These calculated values have been blurred a little, so none is exact.

For reference, the approximate r2SCAN upper bound on the 3D migration barrier for Ni hopping between interstitial positions in rhombohedral lanthanum aluminate (charge state +2) (remark: At the highest saddle the closed shell isn't the lowest electronic state; If the spin changes on the way, to 2 unpaired electrons, the barrier in r2SCAN could be as low as 2.36 eV; If the spin changes on the way, to 2 unpaired electrons, the barrier in HSE06 could be as low as 2.08 eV) is 3.6 eV.
At the approximate HSE06 level, the 2D migration barrier in the (0 0 1) plane for He hopping between interstitial positions in bulk 2H-tungsten disulfide (charge state 0) is about 1.22 eV.
We report the approximate r²SCAN+rVV10 with HSE06 band edges conduction band offset ΔEc (positive if lower in Mo0.25W0.75S2) for 1L-MoTeSe/1L-Mo0.25W0.75S2 as about 0.17 eV.
Our approximate HSE06+SOC estimate of the valence band offset ΔEv (positive if lower in AlAs0.125P0.875) for the GaAs0.1875P0.8125/AlAs0.125P0.875 interface, strained to GaP (110) is 0.8 eV.
The approximate r2SCAN number for the relative energy of the most stable configuration found at 4.75 Å separation (q = +1, closest pair set to zero) of the F-Ti pair (F_O–Ti_Hf) in polar orthorhombic hafnium oxide (Pca21) is about 0.17 eV.
The approximate r2SCAN functional places the E_seg (from bulk Ge) for the Ge/Si(110) heterojunction with Bi on an interfacial Ge or Si site (0.8×10¹⁴ per cm²) at 0.13 eV.
With the approximate HSE06 functional, the binding energy (positive means attraction) for neutral pair from neutral constituents for the Ga-Sc pair (Ga_Zr–Sc_Zr) in monoclinic zirconia (remark: the host may rearrange around Ga_Zr–Sc_Zr(0)) works out to 1.9 eV.
